{"compound": "Cu2ZnGeSe2S2", "space_group": "Pmn21", "system": "Co on Zn's site", "method": "ML-r²SCAN with HSE06 band edges", "remark": "further charges may be stable", "(-1/0) level relative to the valence band maximum [eV]": 1.28}
{"compound": "rubidium samarium selenide RbSmSe₂", "space_group": "R-3m, #166", "system": "Vac(Rb), defect formation energy minimized over growth conditions", "method": "ML-r²SCAN+rVV10 with HSE06 band edges", "remark": "further charges may be stable", "defect formation energy at mid-gap [eV]": 0.03}
{"compound": "TlCeP₂S₆", "space_group": "P2₁/c, #14", "system": "P vacancy hopping, ion charge: 1, path: the easiest", "method": "ML-HSE06 on a learned potential's paths", "barrier height for migration [eV]": 1.25}
{"compound": "amorphous 64SiO₂–14.3Y₂O₃–21.7TiO₂ (mol%)", "method": "ML-DFT (r2SCAN)", "remark": "a learned potential made the glass", "predicted band gap E_g including band-tail states [eV]": 3.37}
{"compound": "Ba3Ir4Pt4Rh4", "space_group": "I4/mmm", "method": "ML-DFT (r2SCAN)", "free-carrier plasma frequency [eV]": 3.29}
{"compound": "intermetallic Ni₃Pd₂Ir₆", "space_group": "P-1, #2", "method": "ML-hybrid DFT (HSE06)", "predicted band gap [eV]": 0.00}
{"compound": "sodium zirconium nitride Na₇Zr₁₆N₂₄", "space_group": "Pmmm, #47", "method": "ML-DFT (r2SCAN)", "formation energy [eV/atom]": -1.54}
{"compound": "lanthanum palladium platinum silicide La₂Pd₂Pt₂Si₃", "space_group": "I-4m2, #119", "system": "(114) surface plane", "method": "ML-RPBE", "RPBE ΔE_ads(*H) [eV]": -0.32}
{"compound": "Mo₃Si₂B", "space_group": "Cmcm, #63", "method": "ML-DFT (r2SCAN)", "bulk modulus B_0 [GPa]": 254}
{"compound": "calcium gallium nitride Ca₆GaN₅", "space_group": "P6₃/mcm, #193", "method": "ML-DFT (r2SCAN)", "high-frequency dielectric constant ε_∞": 5.15}
{"compound": "film of Si₀.₈Ho₀.₂O₁.₁₆N₀.₅ on GaN", "method": "ML-r²SCAN with hybrid band edges", "remark": "a learned potential made the glass; this method failed a lab check; 4f levels left out", "ΔE_c (Si₀.₈Ho₀.₂O₁.₁₆N₀.₅ relative to GaN) [eV]": 2.91}
{"compound": "Al", "space_group": "Fm-3m", "system": "dilute Si solute", "method": "ML-DFT (r2SCAN)", "heat of solution ΔH_sol from the pure element [eV]": 0.66}
{"compound": "a-Ge₂₅Se₆₀Pb₁₅", "method": "ML-r²SCAN with HSE06's shift", "remark": "a learned potential made the glass; this method failed a lab check", "predicted Tauc optical gap [eV]": 1.47}
{"compound": "intermetallic Sr₂Co₃PtGa₄", "space_group": "P-4m2, #115", "method": "ML-DFT (r2SCAN)", "formation energy [eV/atom]": -0.36}
{"compound": "YAs₃O₆", "space_group": "I4/mcm, #140", "method": "ML-r²SCAN+U", "formation energy [eV/atom]": -1.98}
{"compound": "lanthanum magnesium tin oxide La₁₀Mg₄Sn₅O₃₀", "space_group": "P-1, #2", "method": "ML-DFT (r2SCAN)", "bulk modulus B_0 [GPa]": 146}
{"compound": "Pd(001) in contact with Nb₂O₅(100)", "method": "ML-r²SCAN+rVV10", "remark": "this method failed a lab check", "interface separation energy [J m⁻²]": 1.17}
{"compound": "Fe3NiP4", "space_group": "Pm", "system": "(012) surface", "method": "ML-DFT (PBEsol)", "surface energy [J m⁻²]": 1.85}
{"compound": "CuZnSeS", "space_group": "R3m, #160", "method": "ML-rev-vdW-DF2", "predicted band gap [eV]": 0.00}
{"compound": "rhodium tin boride Rh₆Sn₄B", "space_group": "P6₃/mmc, #194", "system": "B/Rh site exchange, charge: 0", "method": "ML-DFT (r2SCAN)", "energy required to interchange two atoms on nearby lattice sites [eV]": 3.51}
{"compound": "BaSr₂MnPHF₄", "space_group": "P4/nmm, #129", "system": "(104) surface plane", "method": "ML-DFT (r2SCAN)", "VBM depth below vacuum [eV]": 2.86}
{"compound": "GaAs0.875Sb0.125/InAs0.75P0.25 on GaSb(110)", "method": "ML-HSE06 + SOC", "remark": "this method failed a lab check", "ΔE_v (GaAs₀.₈₇₅Sb₀.₁₂₅ relative to InAs₀.₇₅P₀.₂₅) [eV]": 0.41}
{"compound": "Sr₄Al₂Sb₂Se₃", "space_group": "R-3m, #166", "system": "temperature: 300", "method": "ML-r²SCAN+rVV10", "isotopically pure average lattice thermal conductivity at room temperature (r2SCAN, BTE) [W/(m·K)]": 4.9}
{"compound": "Y₆WO₁₂(10-11)/tetragonal ZrO₂(001) stack", "method": "ML-r²SCAN+rVV10", "remark": "this method failed a lab check", "work of separation per unit area [J m⁻²]": 2.01}